ML-r²SCAN+U predicts that TiTaO4 (space group Pbcm) has an estimated band gap E_g of 1.00 eV.

ML-DFT-r2SCAN predicts that Al10Tc5Pd6Pt9 (space group I4mm, #107) has an estimated band gap E_g of 0.00 eV.